Estimates only: a machine-learned model predicted what each named method would give, and no value below is a calculation or measurement. Some random noise has been added.

Surrogate r2SCAN predicts the segregation energy (best interface site versus semiconductor bulk, negative values favour pile-up) for interstitial Cr located at the Si(001)/Zr2Cu boundary (remark: an idealized interface) to be about -2.15 eV.
At the surrogate r2SCAN level, the segregation energy per atom (most stable interface position minus a position inside the semiconductor) for substitutional Zn on the Si site at the Si(001) face beneath a layer of Gd (remark: an idealized interface) is about -1.7 eV.
The surrogate HSE06 prediction for the defect-defect binding energy of the nearest-neighbour pair of the Li_i defect and the Na-on-Ge substitution in Ge (Fd-3m) (remark: all defects neutral) is 1.74 eV.
Using surrogate HSE06, we find that the binding energy (neutral pair relative to its separate neutral parts, positive if bound) for one W atom in place of a host Ge atom and Co on the Ge sublattice on neighbouring sites in SiGe, ordered as zinc blende (the real alloy is random) is 0.3 eV.
In the surrogate r2SCAN description of an interface holding 2/3 ML of Cl between Co(0001) and WSi2(001) (molybdenum disilicide structure) (remark: not checked against measurements), the film-substrate work of separation (including relaxation, with the impurity remaining on the surface where it is more stable) is about 2.2 J/m².
Surrogate r2SCAN puts the best-site segregation energy for interstitial S at the buried interface of Zr3Si2-covered Ge(110) (remark: an idealized interface) at -1.2 eV.
As for a complex of one vacancy and three As on adjoining lattice sites in Si (remark: all defects neutral), the total cluster binding energy with surrogate HSE06 comes out at 5.35 eV.
Next is the first-neighbour pair formed by an added Ta atom on top of the layer and a single Cr adatom in monolayer WS2 (remark: all defects neutral), where surrogate HSE06 puts the pairwise binding energy at about 2.95 eV.
With the surrogate HSE06 functional, the binding energy (separated minus paired, all defects neutral) for the nearest-neighbour pair of an extra Ru atom between lattice sites and one Zr atom in an interstitial position in SiC (F-43m) works out to 2.9 eV.
Surrogate r2SCAN | Au(111) on rhombohedral oxyfluoride-type YOF(0001) with C at 10.1 atoms per nm² trapped beneath the film (remark: not checked against measurements) | work of separation after relaxation | 0.11 J/m2
According to surrogate r2SCAN, the relaxed film-substrate work of separation for Fe(110) in contact with NaCl(110) (rock salt structure) across an interface containing H at an areal density of 3.0 nm^-2 (remark: not checked against measurements) equals 0.5 J/m2.
The predicted segregation energy (minimum dopant energy over interface sites minus its energy within the semiconductor) for HfSi2 (C49) on Ge(001) with one Pd atom in an interstitial position at the interface (remark: an idealized interface), using surrogate r2SCAN, is -2.37 eV.
Method: surrogate HSE06; property: neutral-interstitial binding energy; structure: an interstitial Mo atom added to a monovacancy with four Se substituted in its first shell in Si (Fd-3m); value: 0.59 eV.
When Be substituting for La adjacent to the Co-on-La substitution in rhombohedral LaAlO3 is treated with surrogate HSE06, the pair binding energy (energy of the isolated neutral defects minus that of the neutral pair) is about 0.63 eV.
